# ML estimates for known or invented materials (not calculations)

Crystal, Space group, Case, Theory, Remark, Result
Ge4 Na10 O13, #2, F_O center, ML-hybrid DFT (HSE06), further charges may be stable, (0/+1) CTL above the VBM 3.64 eV
As1 Ge1 Pd2 Sr1 (001), #107, -, ML-DFT (r2SCAN), -, E_vac − EF 2.02 eV
Ti5NbSn2, P-4m2, "Nb migration by the interstitial mechanism, path: the easiest", ML-r2SCAN on a learned potential's paths, -, diffusion barrier 0.39 eV
Ag17 Bi1, #12, -, "ML-r2SCAN, from the Fermi surface", -, average Drude plasma frequency 5.70 eV
Ba1 Cu1 Hg1 I6 Zn1, #5, -, ML-DFT (r2SCAN), -, ion-clamped dielectric constant (r²SCAN) 4.41
Sb, #166, Rh as a dilute alloying solute, ML-r2SCAN+rVV10, -, solution energy relative to the elemental solute 0.23 eV
PdPuOTe2, P4/nmm, -, ML-DFT (r2SCAN), -, ΔEf -1.50 eV per atom
Al8 Au4 Co9 In3 Ru9 Sn3, #2, -, ML-DFT (r2SCAN), -, ΔEf -0.27 eV per atom
Lu2 S4 Sr1, #62, T = 300 K, ML-DFT (r2SCAN), -, kL (no isotope scattering) 2.99 W/m·K
Ag5 Cu2 Zn2, #2, -, ML-DFT (r2SCAN), -, modulus of elasticity in shear 29.3 GPa
MnP2, Pnnm, (101) surface, ML-r2SCAN+rVV10, -, E_vac − EF 5.10 eV
Hf13Zr12Ti3N27, C2/m, (001) surface, ML-DFT (r2SCAN), -, surface energy σ 2.04 J/m²
NbO/AlGaSb₂(110) Schottky contact, -, -, ML-DFT (r2SCAN), -, interfacial energy -0.43 J/m²
Fm-3m SrO(100) on P63mc MgTe(10-10), -, -, ML-r2SCAN+rVV10 with HSE06 band edges, -, barrier height for holes going from SrO to MgTe -1.31 eV
Ca1 In5 Pd1 (112), #123, -, ML-RPBE, -, E_ads(H) from RPBE 0.18 eV
monolayer MoSi₂N₄ on a Bi(0001) electrode, -, -, ML-r2SCAN+rVV10, -, unrelaxed work of adhesion 0.24 J/m²
monolayer MoS2 on Bi(0001), -, -, ML-r2SCAN+rVV10, -, unrelaxed work of adhesion 0.30 J/m²
"cubic RbMnF₃(100)/tetragonal LuVO₄(110) stack, fit 2", -, -, ML-r2SCAN+rVV10 with HSE06 band edges, -, barrier height for holes going from RbMnF₃ to LuVO₄ 1.14 eV
amorphous Hf64Al23Ti13 oxide, -, -, ML-r2SCAN+rVV10, a learned potential made the glass, formation energy -3.57 eV per atom
Ba2 Ga2 Pt1 Tl2 Zn3 (121̄), #6, -, ML-DFT (r2SCAN), -, surface energy σ 0.65 J/m²
GaSe(0001) (P6̄m2) with a tetragonal NbAs(001) overlayer, -, -, ML-r2SCAN+rVV10, this method failed a lab check, work of separation (WoS) 1.49 J/m²
amorphous SiO2/HfO2 with an oxide layer of Pm, -, -, ML-DFT (r2SCAN), a learned potential made the glass; this method failed a lab check; the HfO2 is largely crystalline, Vth shift -0.546 V
a-GeSnInOx (Ge:Sn:In = 52:42:6), -, -, ML-r2SCAN+rVV10, a learned potential made the glass, density 5.30 g/cm^3
"a-Ge–As–Te (13 at.% Ge, 28 at.% As and 59 at.% Te)", -, -, an ML model of a learned potential, -, density 5.26 g/cm^3
C13H16N6O, P-1, (1-10) surface, ML-DFT (r2SCAN), -, ionization energy 5.42 eV
V₂AlC/Ge(100) Schottky contact, -, -, ML-DFT (r2SCAN), -, interfacial energy 0.84 J/m²
Zr2H4Rb2N2O5, Pc, -, ML-r2SCAN+rVV10, -, effective mass of electrons 2.07 m_0
Ge1 Mg4 N4 (101̄), #14, from the bulk band edges, ML-DFT (r2SCAN), -, ionization energy 4.68 eV
BaMn3O6, Cc, -, ML-r2SCAN+U, -, hole effective mass 9.0 m_0
Au2 Ca2 Sn1, #71, -, ML-DFT (r2SCAN), -, bulk modulus K 62 GPa
Rh5 Sb5 V4, #82, T = 300 K, ML-r2SCAN+rVV10, -, kL (no isotope scattering) 11.3 W/m·K
YP, Fm-3m, (100) surface, ML-DFT (r2SCAN), -, E_vac − EF 4.06 eV